Estimates for ideal, clean interfaces

crystal  method  remark  W_sep [J/m^2]
Pm-3m AuZn(110) on Fm-3m Cu(100)  estimated r²SCAN+rVV10  -  3.04
La(001) in contact with wurtzite-structured AlN(10−10)  estimated r²SCAN+rVV10  this method failed its lab check  2.15